ML-r²SCAN gives the (100) surface of PdP3O9 in P-1 (from the bulk band edges) a VBM depth below vacuum of 8.28 eV. ML-r2SCAN+D4 gives the (102) surface of Br1 Cu4 I3 in I-42m a VBM depth below vacuum of 4.98 eV. ML-HSE06, on the structure from r2SCAN gives Ba1 La2 O5 Zn1 in I4/mcm an electronic contribution to the relative permittivity at the HSE06 level of 4.18. ML-r²SCAN gives the neutral S vacancy (V_S) in Na6 S14 Sb1 Ta1 W1 in I-4 (S-rich conditions) a defect formation enthalpy ΔH_f of 0.43 eV. ML-HSE06 gives the (112) surface of Cs1 Fe1 Mo1 O5 in Cmcm (from the bulk band edges) a VBM depth below vacuum of 7.67 eV. ML-r²SCAN gives Ac1 Mn1 O3 in Pnma a heat of formation of -3.01 eV per atom. ML-r2SCAN+rVV10 predicts that HfO2(100) [P4_2/nmc] deposited on Sc2O3(110) [Ia-3] (remark: this method failed a lab check) has an ideal work of separation of 3.37 J m⁻². ML-r²SCAN gives Fe3 Nb2 Pd1 in P6_3/mmc a ħω_p of 2.19 eV.